About these data: all values are estimated by a machine-learned model of the named method and are neither calculated nor measured. Some random noise has been added.

We report the ML-r²SCAN segregation energy (negative when the best interface site is more stable than a site inside the semiconductor) for a single C interstitial at the buried interface of Sc5Pb3 (relaxed from COD 2310215)-covered germanium(001) (remark: an idealized interface) as about -3.40 eV.
In ML-HSE, the interstitial-to-cluster binding energy associated with a complex of one vacancy and two Ga on adjoining lattice sites in Si with Sc at an interstitial site attached (remark: all defects neutral) is 2.42 eV.
If you need the total vacancy-dopant binding energy for a vacancy decorated with two Mg and two In on adjacent substitutional sites in diamond cubic Si (Fd-3m) (remark: all defects neutral), ML-HSE gives 7.0 eV.
Evaluating the segregation energy per atom (most stable interface position minus a position inside the semiconductor) for the niobium digermanide/silicon(111) heterointerface hosting Na at an interstitial site (remark: an idealized interface) with ML-r²SCAN gives about -1.35 eV.
Applied to $\mathrm{Ga_{B}}$–$\mathrm{Se_{As}}$ in cubic BAs, ML-HSE gives the E$_b$ (neutral pair from neutral constituents, isolated defects minus complex) as about 0.8 eV.
For substitutional Bi at the interface that silicon(001) forms with nickel (remark: an idealized interface), the segregation energy (final minus initial energy as the dopant leaves the semiconductor interior for the best interface site) at the ML-r²SCAN level of theory is about -1.7 eV.
Checked the ML-HSE complex binding energy (neutral defects, positive if bound) for Ge-site P neighboring a vanadium interstitial defect in rutile GeO2 (P4_2/mnm) and got 1.6 eV.
Using ML-r²SCAN, we find that the best-site segregation energy for substitutional As located at the silicon(110)/V3Pd (relaxed from COD 1523039) boundary (remark: an idealized interface) is -0.8 eV.
Modelling the silver-vacancy pair (Ag_i–V_Se) in 2H-tungsten diselenide with ML-HSE, one finds that the complex binding energy (positive means attraction) for neutral pair from neutral constituents is 2.53 eV.
The entry for the complex formed by a native boron interstitial and an interstitial hafnium atom in c-boron nitride records the ML-HSE pair binding energy (neutral defects, positive means attraction) as 0.17 eV.
With ML-HSE, the complex binding energy (> 0 is attractive) for neutral pair from neutral constituents for a Ba dopant on a Ga site neighboring a Mg dopant on an In site in InGaZnO4 (P2/m, chemically ordered alloy) is 0.46 eV.
Here the best-site segregation energy for Na at an interstitial site sitting between the amorphous La0.9Ga0.1O1.5 film and the SiGe(001) surface (remark: an idealized interface; a learned potential made the glass) is given by ML-r²SCAN as about -3.2 eV.
Using ML-HSE, we find that the binding energy (positive if they attract) (between neutral defects) for an aluminum monovacancy adjacent to an interstitial titanium atom ($\mathrm{V_{Al}}$–$\mathrm{Ti_{i}}$) in AlAs is 4.8 eV.
